Estimated by a model fitted to DFT

crystal & theory & remark & work of separation [J/m²] \\
\hline
Pnma ZrPtGe(100) deposited on Im-3m Li(100) & surrogate r2SCAN+rVV10 & - & 2.46 \\
Fm-3m Pt(111) on R-3c ScBO3(10-14) & surrogate r2SCAN+rVV10 & this method failed a lab check: work of separation & 0.94 \\
Pbam Pb$_3$O$_4$(110) deposited on Pnma SrZnO$_2$(001) & surrogate r2SCAN+rVV10 & - & 0.92 \\
P6$_3$mc BeO(11-20) deposited on Pn-3m Ag$_2$O(110) & surrogate r2SCAN+rVV10 & - & 1.08 \\
R-3m Ca$_2$PI(10-14) deposited on P6$_3$mc BeO(11-20) & surrogate r2SCAN+rVV10 & - & 0.47 \\
Fddd TiSi$_2$(001) deposited on R-3m Pt$_3$Te$_4$(0001) & surrogate r2SCAN+rVV10 & - & 1.13 \\
P2/c Lu2WO6(101) on Fm-3m SrO(100) & surrogate r2SCAN+rVV10 & - & 1.51 \\
Pm-3m VTc(111) deposited on P6$_3$/mcm Y$_5$Ge$_3$(0001) & surrogate r2SCAN+rVV10 & - & 3.27 \\
Fm-3m Rh(110) deposited on Pm-3m PrHg(111) & surrogate r2SCAN+rVV10 & - & 4.01 \\
I-42d AgAlSe$_2$(101) deposited on Fm-3m MnO(100) & surrogate r2SCAN+rVV10 & - & 0.98 \\
Cmcm Y$_3$Ge$_4$(001) deposited on R-3 Mo$_3$Te$_4$(10-11) & surrogate r2SCAN+rVV10 & - & 1.17 \\
P-3m1 MgBr2(0001) on Pnnm CaCl2(110) & surrogate r2SCAN+rVV10 & - & 0.14 \\
Ti(0001)/NaTaO$_3$(001) interface & surrogate r2SCAN+rVV10 & this method failed a lab check: a work of adhesion's change between two substrates & 2.64 \\
I4/mcm W$_2$B(001) deposited on P4/nmm HfSiS(001) & surrogate r2SCAN+rVV10 & - & 2.78 \\
Fm-3m ScS(100) on Pm-3n V3Sn(100) & surrogate r2SCAN+rVV10 & - & 1.74 \\
Imm2 Cu$_2$SnTe$_3$(010) deposited on Fd-3m Si(110) & surrogate r2SCAN+rVV10 & this method failed a lab check: work of separation & 1.29 \\